Estimated by a model fitted to DFT

The Te-In pair (Te(O)–In(Zr)) in HfO4Zr (Pc) (ordered arrangement of the alloy atoms) was studied in estimated hybrid DFT (HSE06), where its pair binding energy (In(Zr)′ + Te(O)′ -> (In(Zr)–Te(O))′′, positive if bound) equals 0.43 eV.

Within ML-hybrid DFT (HSE06), Ag on Si's site next to Pd on Si's site in diamond cubic Si (Fd-3m) is found to have a pair binding energy (Ag(Si)× + Pd(Si)× -> (Ag(Si)–Pd(Si))×, positive if bound) of 1.58 eV.

The Fe-Ca pair (Fe(i)–Ca(B)) in c-AsB was studied in ML-hybrid DFT (HSE06) (remark: shallow levels aren't counted), where its acceptor ionization energy (-/0) equals 1.52 eV.

Within ML-predicted hybrid DFT (HSE06), N on C's site next to interstitial N in C (Fd-3m) is found to have a pair binding energy (N(C)• + N(i)′ -> (N(C)–N(i))×, positive if bound) of 4.12 eV.

Within estimated hybrid DFT (HSE06), the Ba-B pair (Ba(Sc)–B(Sc)) in C-type O3Sc2 is found to have a pair binding energy (neutral defects, positive if bound) of 1.44 eV.

The Na-Sc pair (Na(i)–Sc(Hf)) in ferroelectric orthorhombic HfO2 was studied in surrogate hybrid DFT (HSE06) (remark: shallow levels aren't counted), where its (2-/0) transition level above the valence band equals 5.8 eV.

The Ga-Fe pair (Ga(Al)–Fe(Al)) in θ-Al2O3 (C2/m) was studied in ML-predicted hybrid DFT (HSE06), where its pair binding energy (Fe(Al)× + Ga(Al)× -> (Fe(Al)–Ga(Al))×, positive if bound) equals -0.04 eV.

Within surrogate hybrid DFT (HSE06), Ca on Si's site next to Sn on Si's site in α-quartz SiO2 (P3221) (remark: shallow levels aren't counted) is found to have a (2-/-) double acceptor level above the valence band of 3.35 eV.

The Ge-C pair (Ge(B)–C(B)) in cubic BN was studied in surrogate hybrid DFT (HSE06) (remark: shallow levels aren't counted), where its (0/2+) transition level above the valence band equals 4.04 eV.

Within ML-estimated hybrid DFT (HSE06), the Mn-Ga pair (Mn(Ti)–Ga(Ti)) in anatase O2Ti (I41/amd) (remark: shallow levels aren't counted) is found to have a (2-/-) double acceptor level above the valence band of 2.45 eV.

C on Si's site next to Ge on Si's site in HfSiO4 (I41/amd) was studied in surrogate hybrid DFT (HSE06) (remark: shallow levels aren't counted), where its (4-/2-) transition level above the valence band equals 6.39 eV.

The Li-B pair (Li(i)–B(C)) in 3C-CSi (F-43m) was studied in estimated hybrid DFT (HSE06) (remark: shallow levels aren't counted), where its (0/+) donor level above the valence band equals 0.21 eV.

K interstitial migration in fluorite-type CaF2 (Fm-3m) (+1 charge state) was studied in ML-predicted hybrid DFT (HSE06), where its migration barrier equals 2.16 eV.

Within ML-predicted hybrid DFT (HSE06), the Sn-Sc pair (Sn(Si)–Sc(Zr)) in O4SiZr (I41/amd) is found to have a pair binding energy (Sc(Zr)′ + Sn(Si)× -> (Sc(Zr)–Sn(Si))′, positive if bound) of 0.09 eV.

Br migration by the interstitial mechanism in ZnTe (F-43m) (zinc-blende, charge +1) was studied in ML-predicted DFT (r2SCAN), where its migration barrier equals 0.65 eV.

The Ga-Ti pair (Ga(i)–Ti(Ga)) in monoclinic Ga2O3 was studied in surrogate hybrid DFT (HSE06) (remark: shallow levels aren't counted), where its (+/3+) transition level above the valence band equals 3.63 eV.

Within surrogate DFT (r2SCAN), vacancy-mediated K diffusion on the Ge sublattice in diamond-cubic Ge (Fd-3m) (-2 charge state) is found to have a migration barrier of 2.07 eV.

Cd migration by the interstitial mechanism in AlN (P63mc) (wurtzite, charge 0) was studied in ML-predicted hybrid DFT (HSE06), where its migration barrier equals 0.59 eV.

Vacancy-mediated Cd diffusion on the In sublattice in zinc-blende InP (F-43m) (-4 charge state) was studied in estimated hybrid DFT (HSE06), where its migration barrier equals 1.87 eV.

The vacancy-Be pair (V(Zn)–Be(Zn)) in wurtzite OZn (P63mc) was studied in ML-hybrid DFT (HSE06) (remark: shallow levels aren't counted), where its donor ionization energy (0/+) equals 2.18 eV.

Within ML-hybrid DFT (HSE06), the Ta-Si pair (Ta(Ga)–Si(Ga)) in α-GaN (remark: shallow levels aren't counted) is found to have a (+/2+) double donor level below the conduction band of 0.7 eV.

Within estimated hybrid DFT (HSE06), Cu on Ga's site next to Sr on Ga's site in zinc-blende GaAs (F-43m) is found to have a pair binding energy (Cu(Ga)× + Sr(Ga)′ -> (Cu(Ga)–Sr(Ga))′, positive if bound) of 0.38 eV.

Within estimated hybrid DFT (HSE06), the Zr-Ca pair (Zr(Mg)–Ca(Mg)) in B1 MgO is found to have a pair binding energy (Ca(Mg)× + Zr(Mg)• -> (Ca(Mg)–Zr(Mg))•, positive if bound) of 0.07 eV.

Within ML-estimated hybrid DFT (HSE06), the In-Ga pair (In(Al)–Ga(Al)) in cubic AlAs is found to have a pair binding energy (Ga(Al)× + In(Al)× -> (Ga(Al)–In(Al))×, positive if bound) of 0.02 eV.